Machine-learning estimates, not calculations

1. wurtzite ZnO (P63mc), interstitial C next to interstitial Na: estimated HSE (remark: shallow levels aren't counted) (+2/+1) charge transition level above the VBM 1.2 eV
2. beta-Si3N4 (P63/m), Al on Si's site next to interstitial Fe: ML-estimated HSE (remark: shallow levels aren't counted) (+1/0) charge transition level above the VBM 1.22 eV
3. cubic AsGa, complex of a zirconium-for-gallium substitution and the nickel interstitial (Zr_Ga–Ni_i): ML-predicted HSE E_bind for Fermi level at the valence band maximum (positive means attraction) -0.17 eV
4. diamond (C), complex of a substitutional silicon atom and interstitial carbon (Si_C–C_i): surrogate HSE E_bind for Si_C^{0} + C_i^{0} → (Si_C–C_i)^{0} (positive means attraction) 1.21 eV
5. ZrSiO4 (I41/amd), F on O's site next to Sc on Si's site: ML-predicted HSE (remark: shallow levels aren't counted) (0/-2) charge transition level above the VBM 5.89 eV
6. wurtzite AlN, complex of a boron-for-aluminum substitution and the chlorine interstitial (B_Al–Cl_i): ML-predicted HSE (remark: shallow levels aren't counted) (+1/0) charge transition level above the VBM 3.11 eV
7. α-GaN, complex of a bromine-for-nitrogen substitution and interstitial gallium (Br_N–Ga_i): ML-predicted HSE E_bind for Br_N^{0} + Ga_i^{+1} → (Br_N–Ga_i)^{+1} (positive means attraction) 0.48 eV
8. rutile GeO2, complex of a gallium-for-germanium substitution and a gallium-for-germanium substitution (Ga_Ge–Ga_Ge): surrogate HSE E_bind for Ga_Ge^{0} + Ga_Ge^{0} → (Ga_Ge–Ga_Ge)^{0} (positive means attraction) 0.65 eV
9. alpha-Al2O3, complex of a boron-for-aluminum substitution and the vanadium interstitial: surrogate HSE (remark: shallow levels aren't counted) (-2/-3) charge transition level above the VBM 7.84 eV
10. cubic O3Y2 (Ia-3), complex of a sodium-for-yttrium substitution and the vanadium interstitial: ML-HSE (remark: shallow levels aren't counted) acceptor ionization energy (0/-1) 4.11 eV
11. baddeleyite-type HfO2, complex of a magnesium-for-hafnium substitution and the manganese interstitial (Mg_Hf–Mn_i): surrogate HSE E_bind for Mg_Hf^{-2} + Mn_i^{+3} → (Mg_Hf–Mn_i)^{+1} (positive means attraction) 2.66 eV
12. diamond cubic Si (Fd-3m), Pd on Si's site next to interstitial K: ML-HSE E_bind for neutral defects (positive means attraction) 0.9 eV
13. bixbyite In2O3 (Ia-3), complex of a lithium-for-indium substitution and the indium vacancy (Li_In–V_In): ML-predicted HSE (remark: shallow levels aren't counted) (+1/0) charge transition level above the VBM 0.87 eV
14. monoclinic O2Zr, complex of a cadmium-for-zirconium substitution and a phosphorus-for-oxygen substitution (Cd_Zr–P_O): ML-estimated HSE (remark: shallow levels aren't counted) (+5/+3) charge transition level above the VBM 1.37 eV
15. CuAu-I ordered As2GaIn, complex of a fluorine-for-arsenic substitution and a zinc-for-gallium substitution (F_As–Zn_Ga), ordered alloy: surrogate HSE E_bind for neutral defects (positive means attraction) 1.49 eV
16. alpha-Ge, complex of a substitutional indium atom and a substitutional silicon atom (In_Ge–Si_Ge): ML-HSE E_bind for In_Ge^{-1} + Si_Ge^{0} → (In_Ge–Si_Ge)^{-1} (positive means attraction) 0 eV